# Predictions of a model fitted to DFT

compound	space group	theory	electrical resistivity times electron MFP [×10⁻¹⁶ Ω m²]
Pd11V3La6	P-42m	ML-DFT-r2SCAN	33.5
SnZn3Tm2	Pmmn	ML-DFT-r2SCAN	18.9